Estimates, from a fitted model

# ML-estimated band gap [electron-volts]
Cl6 H4 P1 Sb1 | 3.89
Ga1 K1 S6 Sn2 (R-3m, #166) | 2.51
Ag5 Be2 La1 S6 | 2.04
Ga0.8Yb0.2NbO4 (C2/c, #15) | 4.21
Gd1.88Er0.12FeCrO6 | 1.96
K0.02Li0.98FeCr4O8 | 1.96
Li3CsBiSe4 | 1.53
Ag0.0892Cu0.8028Lu5.503Se7.605 | 1.74